Machine-learning estimates, not calculations

Pm-3m SmRh(100) on P63mc InN(10-10); ML-estimated r2SCAN+rVV10 (remark: this method failed a lab check: work of separation); work of separation 3.03 J/m²
V$_3$Sn (100) on Cs$_2$S$_3$ (010); ML-estimated r2SCAN+rVV10 (remark: this method failed a lab check: work of separation); work of separation 1.96 J/m²
LaZn$_5$ (10$\bar{1}$0) on RbSmS$_2$ (0001); ML-estimated r2SCAN+rVV10 (remark: this method failed a lab check: work of separation); work of separation 0.37 J/m²
anti-CdI2-structured Ta$_2$C (0001)–Co (0001) interface; ML-estimated r2SCAN+rVV10 (remark: this method has passed no lab check, and failed one on pairs that react); work of separation 5.59 J/m²
Pm-3m BaZrO3(100) on F-43m ZrCoBi(110); ML-estimated r2SCAN+rVV10; work of separation 1.75 J/m²
RuAl (100) on LaOCl (001); ML-estimated r2SCAN+rVV10 (remark: this method failed a lab check: work of separation); work of separation 1.16 J/m²
Cu$_3$Sn (001) on ThN (111); ML-estimated r2SCAN+rVV10; work of separation 2.64 J/m²
ScSb (100) on CdSnAs$_2$ (100); ML-estimated r2SCAN+rVV10 (remark: this method failed a lab check: work of separation); work of separation 0.72 J/m²
Fm-3m Rh(100) on I4/mmm Ba2HfS4(101); ML-estimated r2SCAN+rVV10 (remark: this method failed a lab check: work of separation); work of separation 2.34 J/m²
Ta$_2$C (01$\bar{1}$1) on Ba$_2$ZrO$_4$ (110); ML-estimated r2SCAN+rVV10 (remark: this method failed a lab check: work of separation); work of separation 1.69 J/m²
Fd-3m Pd13Te3(111) on Pnnm InS(010); ML-estimated r2SCAN+rVV10 (remark: this method failed a lab check: work of separation); work of separation 2 J/m²
FeNi (001) on InNbO$_4$ (110); ML-estimated r2SCAN+rVV10 (remark: this method failed a lab check: work of separation); work of separation 2.04 J/m²